* TaVMn2Ir2Hg2 in P-4m2: ML-r2SCAN N(EF) with SOC 0.512 per eV per atom